Hf<sub>15</sub>Mn<sub>2</sub>Zn<sub>3</sub>O<sub>5</sub> (#221) by ML-r2SCAN+rVV10 => formation energy per atom -1.17 eV atom⁻¹
junction between PbZr<sub>0.75</sub>Sn<sub>0.25</sub>O<sub>3</sub> and Na<sub>0.5</sub>Ag<sub>0.5</sub>TaO<sub>3</sub> on YInO<sub>3</sub>(001) by an ML model of a dielectric-dependent hybrid + spin-orbit coupling (remark: this method failed a lab check) => CBO (Na<sub>0.5</sub>Ag<sub>0.5</sub>TaO<sub>3</sub> − PbZr<sub>0.75</sub>Sn<sub>0.25</sub>O<sub>3</sub>) -0.08 eV
NaVN2 (I-42d), (211) surface, from the bulk band edges by ML-r2SCAN => IP 4.66 eV
amorphous Si<sub>0.68</sub>Zr<sub>0.18</sub>Ga<sub>0.14</sub>O<sub>x</sub> by ML-r2SCAN+rVV10 (remark: a learned potential made the glass) => Young's modulus of elasticity 68 GPa
ZrRuSe (#216), V<sub>Zr</sub> center, optimal growth conditions for forming the defect by ML-r2SCAN with HSE06 band edges (remark: further charges may be stable) => formation energy for E<sub>F</sub> in the middle of the band gap 2.03 eV
AgAu in contact with a-Al<sub>2</sub>O<sub>3</sub> by ML-r2SCAN (remark: a learned potential made the glass; this method failed a lab check) => effective gate work function φ<sub>m</sub>,eff 4.45 eV
cubic Ir (100)/monoclinic Ca<sub>3</sub>V<sub>2</sub>O<sub>8</sub> (100) by ML-r2SCAN+rVV10 (remark: this method failed a lab check) => work of separation (WoS) 1.23 J/m²
amorphous Si63Ti37 oxide by ML-r2SCAN (remark: a learned potential made the glass) => predicted energy gap including band tails 3.38 eV
Sr<sub>2</sub>Pt<sub>10</sub>H(010) (#35) by ML-RPBE => RPBE ΔE<sub>ads</sub>(*H) -0.75 eV
MnTi<sub>7</sub>O<sub>16</sub> (#25), temperature: 300 by ML-r2SCAN => average LTC at 300 K excluding isotope scattering, from r2SCAN Boltzmann transport calculations 7.1 W/m·K
amorphous Ge–Sb–Te–S (40 at.% Ge, 16 at.% Sb, 26 at.% Te and 18 at.% S) by ML-r2SCAN+rVV10 (remark: a learned potential made the glass) => Young's modulus of elasticity 31.6 GPa
BMoO₄ (P4/nbm) by ML-r2SCAN+U => effective mass of electrons 2.44 m_0
TiH<sub>6</sub>C<sub>10</sub>N<sub>2</sub>O<sub>6</sub>F<sub>2</sub> (#176) by ML-r2SCAN+rVV10 => formation energy per atom -0.81 eV atom⁻¹
C3H7O8Yb (P-1) by ML-r2SCAN+rVV10 => bulk modulus B<sub>0</sub> 34.5 GPa
Sc<sub>2</sub>InC (#160) by ML-r2SCAN => plasma frequency ω<sub>p</sub> 3.85 eV
junction between In<sub>0.5</sub>Al<sub>0.125</sub>Ga<sub>0.375</sub>Sb and InAlP (In fraction 0.8125) on In<sub>0.75</sub>Al<sub>0.25</sub>As(001) by ML-HSE06 + spin-orbit coupling (remark: this method failed a lab check) => CBO (In<sub>0.8125</sub>Al<sub>0.1875</sub>P − In<sub>0.5</sub>Al<sub>0.125</sub>Ga<sub>0.375</sub>Sb) -0.22 eV